formula, space group, method, result
Li₃Sc₃ZrSe₈, R-3m, ML-r²SCAN, conduction-band effective mass along c 1.40 m_e
Y24Te12As3Pb6Se2S, Pmmn, ML-r2SCAN+rVV10, average interband ε₂ between 800 and 2500 nm 13.8